Rough figures, taken from calculations and perturbed at random

## wurtzite GaN (space group P63mc), Li on Ga's site next to P on N's site
approximate hybrid DFT (HSE06) results
remark: Li_Ga–P_N can rearrange into a lower defect
(-/2-) double acceptor level above the valence band: 2.33 eV